# Approximate values from a learned model for materials that may not exist (not calculations)

Calculations on C14H6Ba6Se [P1] with ML-r2SCAN+D4 yield a bulk modulus of 51.4 GPa.